Compound & Method & Remark & Valence offset (film less substrate) [eV] \\
\hline
Fm-3m K2S(111) on R-3m B(01-12) & ML-r2SCAN+rVV10 with HSE06 band edges & - & -1.95 \\
Pnma SrSnO$_3$ (010)/P4/mmm K$_2$PdCl$_4$ (111) heterointerface & ML-r2SCAN+rVV10 with HSE06 band edges & - & 0.28 \\
Fd$\bar{3}$m ZnAl$_2$O$_4$ (100)/Fm$\bar{3}$m CaO (100) heterointerface & ML-r2SCAN+rVV10 with HSE06 band edges & - & -1.51 \\
6H SiC (0001)B/R$\bar{3}$m RbHoSe$_2$ (10$\bar{1}$1) heterointerface & ML-r2SCAN+rVV10 with HSE06 band edges & 4f levels left out & 0.31 \\